Task: estimate the ML-r2SCAN result for an amorphous SiO2/HfO2 stack with an oxide layer whose cations are 50% magnesium and 50% strontium (remark: a learned potential made the glass; this method failed a lab check; the HfO2 is largely crystalline).
Answer: threshold shift -0.82 V

Task: estimate the ML-r2SCAN result for amorphous SiO2/HfO2 with an oxide layer of Be, at 3.6×10¹⁴ cations/cm² (remark: a learned potential made the glass; this method failed a lab check; the HfO2 is largely crystalline).
Answer: threshold shift 0.05 V

Task: estimate the ML-r2SCAN result for amorphous SiO2/HfO2 with an oxide layer of 75% Ho and 25% W (remark: a learned potential made the glass; this method failed a lab check; the HfO2 is largely crystalline).
Answer: threshold shift -0.23 V

Task: estimate the ML-r2SCAN result for TeO_x-inserted amorphous SiO2/HfO2 (remark: a learned potential made the glass; this method failed a lab check; the HfO2 is largely crystalline).
Answer: threshold shift -0.91 V

Q: What does ML-r2SCAN give for amorphous SiO2/HfO2 with an oxide layer of 75% Zr and 25% Bi (remark: a learned potential made the glass; this method failed a lab check; the HfO2 is largely crystalline)?
A: The threshold shift is -0.28 V.

Q: What does ML-r2SCAN give for an amorphous SiO2/HfO2 stack with an oxide layer whose cations are 75% gallium and 25% lithium (remark: a learned potential made the glass; this method failed a lab check; the HfO2 is largely crystalline)?
A: The threshold shift is -0.30 V.

Q: What does ML-r2SCAN give for an amorphous SiO2/HfO2 stack with an oxide layer whose cations are 75% tantalum and 25% lutetium (remark: a learned potential made the glass; this method failed a lab check; the HfO2 is largely crystalline)?
A: The threshold shift is -0.08 V.

Q: What does ML-r2SCAN give for an amorphous SiO2/HfO2 stack with an oxide layer whose cations are 75% gadolinium and 25% lead (remark: a learned potential made the glass; this method failed a lab check; the HfO2 is largely crystalline)?
A: The threshold shift is -0.59 V.

Q: What does ML-r2SCAN give for an amorphous SiO2/HfO2 stack with an oxide layer whose cations are 50% germanium and 50% bismuth (remark: a learned potential made the glass; this method failed a lab check; the HfO2 is largely crystalline)?
A: The threshold shift is -0.49 V.

Task: estimate the ML-r2SCAN result for an amorphous SiO2/HfO2 stack with an oxide layer whose cations are 50% gallium and 50% praseodymium (remark: a learned potential made the glass; this method failed a lab check; the HfO2 is largely crystalline).
Answer: threshold shift -0.33 V

Task: estimate the ML-r2SCAN result for an amorphous SiO2/HfO2 stack with an oxide layer whose cations are 50% barium and 50% lithium (remark: a learned potential made the glass; this method failed a lab check; the HfO2 is largely crystalline).
Answer: threshold shift -1.20 V

Task: estimate the ML-r2SCAN result for amorphous SiO2/HfO2 with an oxide layer of Ge, at 10.9×10¹⁴ cations/cm² (remark: a learned potential made the glass; this method failed a lab check; the HfO2 is largely crystalline).
Answer: threshold shift -0.06 V